# Approximate values from a learned model for known or invented materials (not simulated directly)

When Sc2TiNi3 (Immm) is calculated with ML-r²SCAN, the Poisson coefficient is 0.339. We ran ML-r²SCAN on Sr2Ir3B5 (Ibam) and found that its Poisson coefficient is 0.280.